LiBe2AlGe4S8F8 (Cc) (temperature: 300) was studied in ML-DFT-r2SCAN, where its κ_L (avg., isotopically pure, 300 K, r2SCAN-BTE) equals 1.5 W/m-K.

Within ML-r2SCAN+rVV10, K2NaCd3Au3S6 (P1, triclinic) is found to have a κ_L (avg., isotopically pure, 300 K, r2SCAN-BTE) of 0.6 W/m-K.

Li6ThZr2N6 (Pmm2) was studied in ML-DFT-r2SCAN, where its κ_L (avg., isotopically pure, 300 K, r2SCAN-BTE) equals 5 W/m-K.

Within ML-DFT-r2SCAN, double perovskite Ca2ScTaO6 (temperature: 300 K) is found to have a k_L (no isotope scattering) of 5 W/m-K.

ordered Sn0.25Ge0.5Si0.25 (I-42d, tetragonal) (temperature: 300 K) was studied in ML-DFT-r2SCAN, where its k_L (no isotope scattering) equals 34 W/m-K.

YCrO4(OH) (P21/c, monoclinic) (temperature: 300 K) was studied in ML-DFT-r2SCAN, where its k_L (no isotope scattering) equals 2.8 W/m-K.

ordered Ba0.5Ca0.5ZrTeO6 (P-3, trigonal) was studied in ML-DFT-r2SCAN, where its κ_L (avg., isotopically pure, 300 K, r2SCAN-BTE) equals 3.1 W/m-K.

Within ML-DFT-r2SCAN, Sr3MgSi2O8 (P-3m1) (at 300 K) is found to have a k_L (no isotope scattering) of 2.1 W/m-K.

PbSn3S4 (P21/m, monoclinic) was studied in ML-r2SCAN+rVV10, where its κ_L (avg., isotopically pure, 300 K, r2SCAN-BTE) equals 1.6 W/m-K.

Within ML-r2SCAN+rVV10, Cd2Hg2Pd3Br10 (C2/c, monoclinic) (temperature: 300 K) is found to have a k_L (no isotope scattering) of 0.4 W/m-K.

Within ML-r2SCAN+rVV10, CsCeZnSe2S (Cmcm) (at 300 K) is found to have a k_L (no isotope scattering) of 1.8 W/m-K.

CaGeSe2 (Pmc21) (at 300 K) was studied in ML-r2SCAN+rVV10, where its k_L (no isotope scattering) equals 2.3 W/m-K.

KSrBe2(BO3)2F (P63/m) (at 300 K) was studied in ML-DFT-r2SCAN, where its k_L (no isotope scattering) equals 2.6 W/m-K.

RaIr2P2 (P3221, trigonal) (temperature: 300) was studied in ML-DFT-r2SCAN, where its κ_L (avg., isotopically pure, 300 K, r2SCAN-BTE) equals 6 W/m-K.

Within ML-r2SCAN+U, BaGa2O4 (Fd-3m, cubic) (temperature: 300 K) is found to have a k_L (no isotope scattering) of 2.3 W/m-K.

Within ML-r2SCAN+U, Ba2TiInO5 (P21, monoclinic) (temperature: 300 K) is found to have a k_L (no isotope scattering) of 1.7 W/m-K.